The ML-estimated E_g of Pb₀.₉Sn₀.₁O takes the value 1.5 eV. The ML-estimated E_g of Pb₀.₄Ca₀.₃Sr₀.₃Mo₀.₉₄Ir₀.₀₆O₄ takes the value 2.8 eV. The ML-estimated E_g of ISCl takes the value 2.2 eV. The ML-estimated E_g of Ge₃Hg₄S₉Cl₂ takes the value 2.5 eV. The ML-estimated E_g of TaCu₂N₃ (#186) takes the value 1.6 eV. The ML-estimated E_g of Cs0.03K0.97Cu3S2 takes the value 1.4 eV. The ML-estimated E_g of Al₀.₂₅Ga₀.₇₅P takes the value 2.4 eV. The ML-estimated E_g of HfTe₂Br₁₂ (#167) takes the value 2.2 eV.